Crystal	Space group	System	Method	Remark	Result
bilayer of GeCl2	-	-	ML-r2SCAN+rVV10	this method failed a lab check	W_sep 0.208 J/m²
TlCuPaS4	P21/m	-	ML-r2SCAN	-	G 16.4 GPa
a-Ni51Ti30N19	-	-	ML-r2SCAN	a learned potential made the glass; the modulus is about 15% above a fully relaxed glass's	modulus of elasticity 147 GPa
monolayer SnSe2 on Ta(110)	-	-	ML-r2SCAN+rVV10	-	unrelaxed work of adhesion 6.90 J/m²
CsRb2As	Fm-3m	-	ML-r2SCAN+rVV10	-	mh* 1.01 m0
C3H10HgBr2N2O4	P-1	-	ML-r2SCAN+rVV10	-	formation energy per atom -0.60 eV per atom
F-43m BeSe(110) on P21/c HfO2(11-1)	-	-	ML-r2SCAN+rVV10 with HSE06 band edges	-	VBO (BeSe − HfO2) 2.57 eV
AlSbO3 (2-1-13) surface	R-3	-	ML-r2SCAN	-	surface formation energy 0.75 J/m²
BaSn(SeO4)3	R3c	-	ML-r2SCAN	-	optical dielectric constant 2.75
RbNbO2F2	P2_1/c	-	ML-r2SCAN	-	mh* 5.5 m0
Pd2Si/3C-SiC(001) contact	-	-	ML-r2SCAN	-	specific interface energy γi 1.65 J/m²
AlTi4Si2N8	P1	-	ML-r2SCAN	-	predicted band gap 0.00 eV
tetragonal Lu2Ge2O7	-	-	ML-HSE06	-	optical dielectric constant 3.37
DyH3	Cmcm	(010) surface, from the bulk band edges	ML-HSE06	4f levels left out	ionization energy 4.83 eV
BaS(100) covered by CrB4(001)	-	-	ML-r2SCAN+rVV10	this method failed a lab check	ideal work of separation 1.03 J/m²
CuSnO3	Amm2	-	ML-r2SCAN+U+rVV10	-	formation energy per atom -1.39 eV per atom
Lu2Mo2O7	P-1	-	ML-r2SCAN+U and HSE06	-	optical dielectric constant 5.52
InAs/In0.0625Al0.9375P0.125Sb0.875 heterojunction on a (001) InAs substrate	-	-	ML-HSE06 + spin-orbit coupling	this method failed a lab check	CBO (In0.0625Al0.9375P0.125Sb0.875 − InAs) 1.30 eV
Ni2PTe2	P6_3/mmc	-	ML-r2SCAN, quasi-harmonic to first order	-	αV/3 at 300 K (r2SCAN) 13.8 ppm/K
BaGdNiO2(BO3)	P4bm	(100) surface, from the bulk band edges	ML-HSE06	-	ionization energy 5.87 eV
Ba3Cu8Sn3	C2/m	-	ML-r2SCAN	-	Drude plasma frequency 2.93 eV
AgCd2InSe4	I-42m	neutral vacant selenium site (Va_Se), selenium chemical potential at its upper limit	ML-r2SCAN+rVV10	-	formation energy E_f 2.49 eV
Cs2KCrH6	Fm-3m	H vacancy	ML-r2SCAN with HSE06 band edges	further charges may be stable	charge-state transition level (0/1-) referenced to the VBM 4.05 eV
NbSiGe3PbO11	I-4m2	-	ML-r2SCANh	without LO-TO splitting	maximum zone-center phonon frequency (no LO-TO splitting) 986 cm⁻¹